Estimated by a model fitted to DFT

{"formula": "Fddd Sc2Te3(001) on I-42d CdSnP2(110)", "xc": "surrogate r²SCAN+rVV10", "work of separation [J/m²]": 1.01}
{"formula": "hexagonal MoP (10-10) deposited on orthorhombic K2PtS2 (001)", "xc": "surrogate r²SCAN+rVV10", "remark": "this method failed a lab check: work of separation", "work of separation [J/m²]": 0.54}
{"formula": "orthorhombic CuTe (001) deposited on rhombohedral RbLuSe2 (10-14)", "xc": "surrogate r²SCAN+rVV10", "remark": "this method failed a lab check: work of separation", "work of separation [J/m²]": 0.36}
{"formula": "cubic NbO (100) deposited on cubic SrS (100)", "xc": "surrogate r²SCAN+rVV10", "remark": "this method failed a lab check: work of separation", "work of separation [J/m²]": 1.77}
{"formula": "monoclinic Hf2Te (001) deposited on cubic CuCl (100)", "xc": "surrogate r²SCAN+rVV10", "remark": "this method failed a lab check: work of separation", "work of separation [J/m²]": 0.97}
{"formula": "tetragonal TiAl3 (112) deposited on rhombohedral NaHF2 (11-20)", "xc": "surrogate r²SCAN+rVV10", "remark": "this method failed a lab check: work of separation", "work of separation [J/m²]": 0.76}
{"formula": "orthorhombic Li2PdO2 (001) deposited on monoclinic Ba2Bi2O5 (10-1)", "xc": "surrogate r²SCAN+rVV10", "work of separation [J/m²]": 0.73}
{"formula": "Fm-3m ThSe(100) on P-3m1 Ta2C(01-11)", "xc": "surrogate r²SCAN+rVV10", "work of separation [J/m²]": 1.99}
{"formula": "zinc-blende AgI (111)B deposited on orthorhombic InSbS3 (001)", "xc": "surrogate r²SCAN+rVV10", "work of separation [J/m²]": 0.26}
{"formula": "Im-3m Li(110) on P21/m MoTe2(001)", "xc": "surrogate r²SCAN+rVV10", "work of separation [J/m²]": 1.34}
{"formula": "tetragonal TaP (001) deposited on B1 NaH (100)", "xc": "surrogate r²SCAN+rVV10", "remark": "this method failed a lab check: work of separation", "work of separation [J/m²]": 2.28}
{"formula": "TiAl3-type NbGa3 (001) deposited on orthorhombic GeSe (001)", "xc": "surrogate r²SCAN+rVV10", "remark": "this method failed a lab check: work of separation", "work of separation [J/m²]": 0.95}
{"formula": "tetragonal Zr2Ni (101) deposited on rhombohedral Y2C (10-14)", "xc": "surrogate r²SCAN+rVV10", "work of separation [J/m²]": 2.26}
{"formula": "hexagonal YCuO2 (10-10) deposited on t-ZrO2 (001)", "xc": "surrogate r²SCAN+rVV10", "work of separation [J/m²]": 1.83}
{"formula": "cubic perovskite SrMnO3 (111) deposited on orthorhombic CsS (010)", "xc": "surrogate r²SCAN+rVV10", "work of separation [J/m²]": 0.99}
{"formula": "WC-type ZrTe (10-11) deposited on rhombohedral As (0001)", "xc": "surrogate r²SCAN+rVV10", "work of separation [J/m²]": 1.44}